Task: estimate the ML-r2SCAN+rVV10 result for ZrBi₄ (I4̄2m, No. 121).
Answer: shear-wave speed cs 1.24 km/s

Q: What does ML-r2SCAN+U give for SrFeGe₂O₆ (C2/c, No. 15)?
A: The shear-wave speed cs is 3.04 km/s.

Q: What does ML-r2SCAN give for Y2Pd3 (Fmmm)?
A: The shear-wave speed cs is 1.78 km/s.

Task: estimate the ML-r2SCAN result for Ti₂RhPtAl₂ (P6̄m2, No. 187).
Answer: shear-wave speed cs 2.20 km/s